# Output of a DFT surrogate for possibly hypothetical materials

## Fm-3m LuS(100) on Fm-3m Ar(111)
ML-r2SCAN+rVV10 results
remark: this method failed a lab check
work of separation: 0.12 J m-2